WCo3Lu2 [P4/mmm] by ML-r2SCAN -> bulk modulus B_0 133 GPa
Co2VSn3O [Fd-3m] by ML-PBEsol -> bulk modulus B_0 141 GPa
V3Ta2O2 [I4/mmm] by ML-r2SCAN -> bulk modulus B_0 225 GPa
Sr3Ti5Si3W10 [Fm-3m] by ML-r2SCAN -> bulk modulus B_0 128 GPa
Bi2Cu6Sb2S3O16 [P-1] by ML-r2SCAN -> bulk modulus B_0 36 GPa
ZnIrSr [P-3m1] by ML-r²SCAN+rVV10 -> bulk modulus B_0 53 GPa
Ti2MnSn [Cmcm] by ML-r2SCAN -> bulk modulus B_0 91 GPa
Mo2Cu3Ga [P63/mmc] by ML-PBEsol -> bulk modulus B_0 209 GPa
W2RuNiZn2O11 [R3m] by ML-r²SCAN+U -> bulk modulus B_0 178 GPa
Cu2GdSi2 [I4/mmm] by ML-r2SCAN -> bulk modulus B_0 124 GPa
Ag5Sn2Te7 [C2] by ML-r²SCAN+rVV10 -> bulk modulus B_0 42 GPa
perovskite MgKH3 by ML-r²SCAN+rVV10 -> bulk modulus B_0 38 GPa
YGdKCs3I10 [C2] by ML-r²SCAN+rVV10 -> bulk modulus B_0 11 GPa
GaZn2FrSeS3 [Pmn2_1] by ML-r²SCAN+rVV10 -> bulk modulus B_0 43 GPa
InZrCu2Ga2 [P-3m1] by ML-r2SCAN -> bulk modulus B_0 108 GPa
ZnPbO3 [R-3] by ML-r²SCAN+U -> bulk modulus B_0 147 GPa
BaMgInSn2 [I-4m2] by ML-r2SCAN -> bulk modulus B_0 39 GPa
C26H8F2Ba4S4 [P-1] by ML-r²SCAN+rVV10 -> bulk modulus B_0 64 GPa
MoSnSr2N4 [P2_1] by ML-r2SCAN -> bulk modulus B_0 68 GPa
Ni2Y5 [C2/m] by ML-r2SCAN -> bulk modulus B_0 52 GPa
AlPd6 [R-3m] by ML-r²SCAN+rVV10 -> bulk modulus B_0 186 GPa
NbRe2Cr [F-43m] by ML-r2SCAN -> bulk modulus B_0 273 GPa
MnHfO4 [Cmmm] by ML-r2SCAN -> bulk modulus B_0 233 GPa
Li6SI4 [P4/mnc] by ML-r²SCAN+rVV10 -> bulk modulus B_0 19 GPa